# Properties predicted by machine learning for known or invented materials

AsCdIn<sub>3</sub>Te<sub>4</sub> in P1, #1 by ML-HSE06 with spin-orbit coupling where it matters, averaged at 300 K, over all directions → direction-averaged hole mass from HSE06 0.4 m_e